Machine-learning estimates:

Ni$_3$Pd/amorphous Al$_2$O$_3$ interface
functional: ML-r2SCAN meta-GGA
remark: a learned potential made the glass
unrelaxed work of separation: 1.36 J/m²

crystalline AuTi/amorphous Al$_2$O$_3$ interface, with 4.5 O/nm² at the interface
functional: ML-r2SCAN meta-GGA
remark: a learned potential made the glass
unrelaxed work of separation: 2.66 J/m²

Nb3Pt on amorphous SiO2
functional: ML-r2SCAN meta-GGA
remark: a learned potential made the glass
unrelaxed work of separation: 1.82 J/m²

crystalline Cd/amorphous Al$_2$O$_3$ interface, with 4.5 O/nm² at the interface
functional: ML-r2SCAN meta-GGA
remark: a learned potential made the glass
unrelaxed work of separation: 2.66 J/m²

Pb$_3$Sc/amorphous SiO$_2$ interface
functional: ML-r2SCAN meta-GGA
remark: a learned potential made the glass
unrelaxed work of separation: 0.17 J/m²

crystalline Zr$_3$NbN$_4$/amorphous SiO$_2$ interface
functional: ML-r2SCAN meta-GGA
remark: a learned potential made the glass
unrelaxed work of separation: 1.16 J/m²

Nb$_3$Ba/amorphous HfO$_2$ interface
functional: ML-r2SCAN meta-GGA
remark: a learned potential made the glass
unrelaxed work of separation: 2.20 J/m²

BeSn/amorphous HfO$_2$ interface, with 7 O/nm² at the interface
functional: ML-r2SCAN meta-GGA
remark: a learned potential made the glass
unrelaxed work of separation: 3.66 J/m²

Mo$_3$Ge/amorphous SiO$_2$ interface
functional: ML-r2SCAN meta-GGA
remark: a learned potential made the glass
unrelaxed work of separation: 0.58 J/m²

crystalline VAlC2 on amorphous Al2O3 with 4.5 O/nm² between them
functional: ML-r2SCAN meta-GGA
remark: a learned potential made the glass
unrelaxed work of separation: 2.67 J/m²

Ti3Zr on amorphous Al2O3 with 4.5 O/nm² between them
functional: ML-r2SCAN meta-GGA
remark: a learned potential made the glass
unrelaxed work of separation: 2.97 J/m²

crystalline Ti$_3$Ni/amorphous ZrO$_2$ interface
functional: ML-r2SCAN meta-GGA
remark: a learned potential made the glass
unrelaxed work of separation: 4.65 J/m²

W$_3$Lu/amorphous ZrO$_2$ interface, with 4.5 O/nm² at the interface
functional: ML-r2SCAN meta-GGA
remark: a learned potential made the glass
unrelaxed work of separation: 4.01 J/m²

La$_3$Sb/amorphous Al$_2$O$_3$ interface
functional: ML-r2SCAN meta-GGA
remark: a learned potential made the glass
unrelaxed work of separation: 2.71 J/m²

NbTl$_3$/amorphous HfO$_2$ interface
functional: ML-r2SCAN meta-GGA
remark: a learned potential made the glass
unrelaxed work of separation: 0.43 J/m²

largely disordered Zn$_3$Ba/amorphous HfO$_2$ interface
functional: ML-r2SCAN meta-GGA
remark: a learned potential made the glass
unrelaxed work of separation: 2.06 J/m²